* Mn3Si2Mo2RuO16 in Cm, monoclinic: ML-HSE06 high-frequency dielectric constant 4.7
* Cd2VO4 (cadmium vanadium oxide) in P21/c, monoclinic: ML-HSE06 high-frequency dielectric constant 4.5
* CaRuUO6 (calcium ruthenium uranium oxide) in P312, trigonal: ML-HSE06 high-frequency dielectric constant 4.9
* Ca5Co2Si3O14 in C2/c: ML-HSE06 high-frequency dielectric constant 3.6
* AgPdF3 (silver palladium fluoride) in R-3c, rhombohedral: ML-HSE06 high-frequency dielectric constant 3.5
* ScInB2O6 in P-3m1, trigonal: ML-r2SCAN r2SCAN electronic dielectric constant 3.5
* Ag8OF6 in R-3, rhombohedral: ML-HSE06 high-frequency dielectric constant 4.6
* BaGe3Se4 in Pm, monoclinic: ML-r2SCAN r2SCAN electronic dielectric constant 11
* LiAuGa2Te4 in I-42m: ML-r2SCAN and r2SCAN+rVV10 high-frequency dielectric constant 11
* Ba2NI in R-3m, rhombohedral: ML-HSE06 high-frequency dielectric constant 5.1
* TlCu(SeO4)(OH) in P21/m, monoclinic: ML-HSE06 high-frequency dielectric constant 3.4
* CdGaCrO4 in Imma: ML-HSE06, on the structure from r2SCAN+U high-frequency dielectric constant 4.1
* KAgNiF6 in F-43m: ML-HSE06 high-frequency dielectric constant 4.5
* tristrontium diarsenate (Sr3(AsO4)2) in R-3m, rhombohedral: ML-r2SCAN high-frequency dielectric constant 3.2
* KLa5Ge2Cl10 in I41/a: ML-r2SCAN r2SCAN electronic dielectric constant 5.6
* C3H5N9 in P-1: ML-HSE06, on the structure from r2SCAN HSE06 electronic dielectric constant 2.7
* Mg3Ta2O8 (magnesium tantalum oxide) in Cmce, orthorhombic: ML-HSE06 high-frequency dielectric constant 3.1
* C10H10F2S2 in P-1, triclinic: ML-r2SCAN r2SCAN electronic dielectric constant 3.0
* Si3SnTe2S6 in P321, trigonal: ML-r2SCAN high-frequency dielectric constant 6.4
* SrY2F8 in C2: ML-r2SCAN r2SCAN electronic dielectric constant 2.4
* AuAl31O48 (gold aluminum oxide) in R3, rhombohedral: ML-PBE0 high-frequency dielectric constant 3.3
* Ra7Th(BO3)6 in R-3, rhombohedral: ML-HSE06 high-frequency dielectric constant 3.1
* La2Th2O7 (lanthanum thorium oxide) in P21, monoclinic: ML-r2SCAN r2SCAN electronic dielectric constant 4.3
* CaHf6MnO16 (calcium hafnium manganese oxide) in P21/c, monoclinic: ML-PBEsol+U high-frequency dielectric constant 6.5
* Zn2Mo2Pd3O14 (zinc molybdenum palladium oxide) in P-1, triclinic: ML-r2SCAN and HSE06 high-frequency dielectric constant 5.5
* SrWNCl5 in Cm, monoclinic: ML-HSE06 high-frequency dielectric constant 3.4
* Be2GeSiAs4 in I-4, tetragonal: ML-r2SCAN high-frequency dielectric constant 11
* La2MnCrO6 (lanthanum manganese chromium oxide) in P-1, triclinic: ML-HSE06, on the structure from r2SCAN+U HSE06 electronic dielectric constant 5.2
* Ba2SnSb2 (barium tin antimonide) in P21/c, monoclinic: ML-r2SCAN r2SCAN electronic dielectric constant 12
* Ga5Al5BiSb7As2 in P1, triclinic: ML-HSE06 high-frequency dielectric constant 12
* Ba2YCoO5 (barium yttrium cobalt oxide) in P21, monoclinic: ML-r2SCAN+U and HSE06 high-frequency dielectric constant 3.9
* BiNbS4 (bismuth niobium sulfide) in P321, trigonal: ML-HSE06 high-frequency dielectric constant 11